crystal	space group	system	theory	remark	result
Bi12GeO20	I23	interstitial Li	an ML model of the study of a defect (r2SCAN, against HSE06's band edges, with one trapped carrier's self-interaction removed)	further charges may be stable	energy of formation of the defect with the Fermi energy at the gap centre, in the growth limit that favours it 0.55 eV
Al₂SbAs	#122	N dopant on an As site (N_As), in the growth that favours it most	ML-r2SCAN+rVV10 with HSE06 band edges	further charges may be stable	formation energy (E_F = E_g/2) 2.12 eV
Ga₂AsP	#115	C dopant on a P site (C_P), in the growth that favours it most	ML-r2SCAN with HSE06 band edges	further charges may be stable	formation energy (E_F = E_g/2) 1.33 eV
Ba₃Al₁₂S₂₀	#31	S-on-Al antisite (S_Al), in the growth that favours it most	ML-r2SCAN with HSE06 band edges	further charges may be stable	formation energy (E_F = E_g/2) 1.72 eV
Fe2PtSe9	P21	interstitial H	an ML model of the study of a defect (r2SCAN+rVV10, against HSE06's band edges)	further charges may be stable	energy of formation of the defect with the Fermi energy at the gap centre, in the growth limit that favours it 1.22 eV
GaAlP₂	#115	Zn dopant on a Ga site (Zn_Ga), in the growth that favours it most	ML-r2SCAN with HSE06 band edges	further charges may be stable	formation energy (E_F = E_g/2) 0.12 eV
Mg₂Sn₂AsP₃	#5	Mg-site vacancy (V_Mg), in the growth that favours it most	ML-r2SCAN with HSE06 band edges	further charges may be stable	formation energy (E_F = E_g/2) 2.47 eV
As₂Se₃ (arsenic triselenide)	#14	Si dopant on an As site (Si_As)	an ML model of the study of a defect (r2SCAN+rVV10, against HSE06's band edges, with one trapped carrier's self-interaction removed)	further charges may be stable	energy of formation of the defect with the Fermi energy at the gap centre, in the growth limit that favours it 1.32 eV
TiSnS₃	#62	Sn-on-Ti antisite (Sn_Ti), in the growth that favours it most	ML-r2SCAN+rVV10 with HSE06 band edges	further charges may be stable	formation energy (E_F = E_g/2) 0.49 eV
NaPO₃ (sodium metaphosphate)	#2	S dopant on an O site (S_O), in the growth that favours it most	ML-r2SCAN with HSE06 band edges	further charges may be stable	formation energy (E_F = E_g/2) 0.67 eV
ZnBe₇O₈	#5	Tl dopant on a Be site (Tl_Be), in the growth that favours it most	ML-r2SCAN with HSE06 band edges	further charges may be stable	formation energy (E_F = E_g/2) 4.45 eV
Ba₂Sr₂MgCdAs₄	#147	As interstitial (Asᵢ), in the growth that favours it most	ML-r2SCAN+rVV10 with HSE06 band edges	further charges may be stable	formation energy (E_F = E_g/2) 1.47 eV
ZnAlAsSe	#9	Se-site vacancy (V_Se), in the growth that favours it most	ML-r2SCAN+rVV10 with HSE06 band edges	further charges may be stable	formation energy (E_F = E_g/2) 2.47 eV
Ba₂Sr₃As₄	#14	P dopant on an As site (P_As), in the growth that favours it most	ML-r2SCAN+rVV10 with HSE06 band edges	further charges may be stable	formation energy (E_F = E_g/2) 0.00 eV
Al₇BP₈	#8	Mg dopant on an Al site (Mg_Al), in the growth that favours it most	ML-r2SCAN with HSE06 band edges	further charges may be stable	formation energy (E_F = E_g/2) 0.84 eV
Si₃As₂S₃	#44	As interstitial (Asᵢ)	an ML model of the study of a defect (r2SCAN, against HSE06's band edges)	further charges may be stable	energy of formation of the defect with the Fermi energy at the gap centre, in the growth limit that favours it 1.86 eV
Sb₂TeS₂	#160	S-site vacancy (V_S), in the growth that favours it most	ML-r2SCAN with HSE06 band edges	further charges may be stable	formation energy (E_F = E_g/2) 0.49 eV
AgAl₃As₂Te₂	#115	Mn dopant on an Al site (Mn_Al), in the growth that favours it most	ML-r2SCAN+rVV10 with HSE06 band edges	further charges may be stable	formation energy (E_F = E_g/2) 0.04 eV
InBr (indium(I) bromide)	#63	interstitial O atom (Oᵢ)	an ML model of the study of a defect (r2SCAN, against HSE06's band edges)	further charges may be stable	energy of formation of the defect with the Fermi energy at the gap centre, in the growth limit that favours it 1.02 eV
LiSrO3	R-3	O vacancy, in the growth that favours it most	ML-r2SCAN with HSE06 band edges	further charges may be stable	formation energy (E_F = E_g/2) 0.28 eV
Na₂Ga₂Se₃S	#5	S-site vacancy (V_S), in the growth that favours it most	ML-r2SCAN with HSE06 band edges	further charges may be stable	formation energy (E_F = E_g/2) 1.48 eV
Ba4V6BiRhO22	P212121	interstitial H, in the growth that favours it most	ML-r2SCAN with HSE06 band edges	further charges may be stable	formation energy (E_F = E_g/2) 0.44 eV
Cd7ZnTe8	F-43m	In on Cd's site, in the growth that favours it most	ML-r2SCAN+rVV10 with HSE06 band edges	further charges may be stable	formation energy (E_F = E_g/2) -0.06 eV
Mg₂BiInSe₅	#36	Bi-site vacancy (V_Bi), in the growth that favours it most	ML-r2SCAN+rVV10 with HSE06 band edges	further charges may be stable	formation energy (E_F = E_g/2) 1.20 eV
Pb₃GeO₅	#4	Si dopant on a Ge site (Si_Ge), in the growth that favours it most	ML-r2SCAN with HSE06 band edges	further charges may be stable	formation energy (E_F = E_g/2) 0.04 eV
Ge₂TeSe	#6	interstitial Co atom (Coᵢ)	an ML model of the study of a defect (r2SCAN+rVV10, against HSE06's band edges)	further charges may be stable	energy of formation of the defect with the Fermi energy at the gap centre, in the growth limit that favours it 1.92 eV
ScTaO₄ (scandium tantalate)	#13	interstitial Co atom (Coᵢ)	an ML model of the study of a defect (r2SCAN, against HSE06's band edges)	further charges may be stable	energy of formation of the defect with the Fermi energy at the gap centre, in the growth limit that favours it 1.12 eV
SrBi₂O₄	#60	Sr interstitial (Srᵢ), in the growth that favours it most	ML-r2SCAN with HSE06 band edges	further charges may be stable	formation energy (E_F = E_g/2) 2.44 eV
Co₂GeO₄ (cobalt orthogermanate)	#33	Mn dopant on a Ge site (Mn_Ge), in the growth that favours it most	ML-r2SCAN with HSE06 band edges	further charges may be stable	formation energy (E_F = E_g/2) 0.76 eV
Cu2HgSnS4	I-42m	Li on Hg's site, in the growth that favours it most	ML-r2SCAN with HSE06 band edges	further charges may be stable	formation energy (E_F = E_g/2) 0.32 eV
Sr₂GdTlO₆	#14	Sr-on-Tl antisite (Sr_Tl), in the growth that favours it most	ML-r2SCAN with HSE06 band edges	further charges may be stable	formation energy (E_F = E_g/2) 1.23 eV
In₂MoO₆	#136	Mo-site vacancy (V_Mo), in the growth that favours it most	ML-r2SCAN with HSE06 band edges	further charges may be stable	formation energy (E_F = E_g/2) 8.03 eV